{"formula": "SrHfO₃/SrSnO₃ (substrate: PbSnO₃(001))", "xc": "an ML model of a dielectric-dependent hybrid+SOC", "remark": "this method failed a lab check", "conduction band lineup (SrSnO₃ measured from SrHfO₃) [eV]": -2.37}
{"formula": "CaZrO₃/KTaO₃ (substrate: KTaO₃(001))", "xc": "an ML model of a dielectric-dependent hybrid+SOC", "remark": "this method failed a lab check", "conduction band lineup (KTaO₃ measured from CaZrO₃) [eV]": -2.15}
{"formula": "LaLuO₃/PbZrO₃ (substrate: CaZrO₃(001))", "xc": "an ML model of a dielectric-dependent hybrid+SOC", "remark": "this method failed a lab check", "conduction band lineup (PbZrO₃ measured from LaLuO₃) [eV]": -2.96}
{"formula": "PbGe₀.₇₅Hf₀.₂₅O₃/SrTiO₃ (substrate: NaSbO₃(001))", "xc": "an ML model of a dielectric-dependent hybrid+SOC", "remark": "this method failed a lab check", "conduction band lineup (SrTiO₃ measured from PbHf₀.₂₅Ge₀.₇₅O₃) [eV]": -0.22}
{"formula": "KTaO3/SrHf0.25Sn0.75O3 on BaSn0.5Ge0.5O3(001)", "xc": "an ML model of a dielectric-dependent hybrid+SOC", "remark": "this method failed a lab check", "conduction band lineup (SrHf₀.₂₅Sn₀.₇₅O₃ measured from KTaO₃) [eV]": 1.28}
{"formula": "SrZrO₃/YLuO₃ (substrate: YSc₀.₂₅In₀.₇₅O₃(001))", "xc": "an ML model of a dielectric-dependent hybrid+SOC", "remark": "this method failed a lab check", "conduction band lineup (YLuO₃ measured from SrZrO₃) [eV]": 1.47}
{"formula": "SrTiO₃/BaGe₀.₇₅Hf₀.₂₅O₃ (substrate: LaGaO₃(001))", "xc": "an ML model of a dielectric-dependent hybrid+SOC", "remark": "this method failed a lab check", "conduction band lineup (BaHf₀.₂₅Ge₀.₇₅O₃ measured from SrTiO₃) [eV]": 0.05}
{"formula": "SrGeO₃/Ag₀.₅K₀.₅NbO₃ (substrate: PrScO₃(001))", "xc": "an ML model of a dielectric-dependent hybrid+SOC", "remark": "this method failed a lab check", "conduction band lineup (K₀.₅Ag₀.₅NbO₃ measured from SrGeO₃) [eV]": 0.68}